Approximate values: calculated results with some random noise added.

According to approximate DFT (r2SCAN), the energy on the Ga site in the fifth atomic layer of GaN relative to the main interface site for indium substituted for aluminum or gallium at the interface between Al0.25Ga0.75N and the GaN(0001) substrate (impurity sheet density 2.85×10¹⁴ cm⁻²) equals 0.04 eV.
Property: energy on the Ga site in the first atomic layer of GaN relative to the main interface site; system: magnesium substituted for aluminum or gallium at the interface between AlN and the GaN(0001) substrate (impurity sheet density 2.85×10¹⁴ cm⁻²); approximate DFT (r2SCAN) value: about -0.04 eV.
Modelling gallium substituted for aluminum or indium at the interface between In0.5Al0.5As and the InP(001) substrate (impurity sheet density 1.43×10¹⁴ cm⁻²) with approximate DFT (r2SCAN), one finds that the energy at the In site in the seventh atomic layer of InP relative to the main interface site is 0.02 eV.
For bismuth substituted for arsenic or phosphorus at the interface between In0.5Ga0.5P and the GaAs(001) substrate (impurity sheet density 1.56×10¹⁴ cm⁻²), the energy change on moving the impurity from the main interface site to the P site in the bulk of In0.5Ga0.5P expected from approximate hybrid DFT (HSE06) is about 0.1 eV.
For B_Ge or B_Si at the Si0.5Ge0.5/Si(110) interface (impurity sheet density 1.19×10¹⁴ cm⁻²) (remark: the alloy is an ordered stand-in), we find the approximate hybrid DFT (HSE06) substitutional impurity energy on the germanium site in the second atomic plane of Si0.5Ge0.5, referenced to the principal interface site to be 0.1 eV.
Our approximate DFT (r2SCAN) estimate of the energy change on moving the impurity from the main interface site to the Si site in the bulk of Si0.5Ge0.5 for Cu as an interstitial at the interface of Si0.5Ge0.5 on Si(110) (1.19×10¹⁴ per cm²) (remark: the alloy is an ordered stand-in) is about 0.15 eV.
